Estimates, from a fitted model

# ML-estimated lattice constant [Å]; ML-estimated Debye temperature [kelvin]; ML-estimated bulk modulus K [GPa]
Co<sub>6</sub>Fe<sub>6</sub>Y (P6/mmm, #191) 6.156, 410, 150
Fe<sub>0.62</sub>In<sub>1.38</sub>O<sub>3</sub> (R-3c, #167) 5.339, 460, 190
Ru<sub>0.58</sub>Rh<sub>0.42</sub> (P6<sub>3</sub>/mmc, #194) 2.758, 500, 290
O<sub>9</sub>Sr<sub>3</sub>Ta<sub>2</sub>Zn (P-3m1, #164) 5.334, 360, 150
CoPtZr (P6<sub>3</sub>/mmc, #194) 5.314, 320, 200
EuGeLi<sub>2</sub>O<sub>4</sub> (P3<sub>1</sub>21, #152) 5.913, 430, 80
Ba<sub>0.43</sub>Eu<sub>0.57</sub>Cd<sub>2</sub>As<sub>2</sub> (P-3m1, #164) 4.507, 220, 49
PrRh3B0.8C0.2 (Pm-3m) 4.225, 290, 170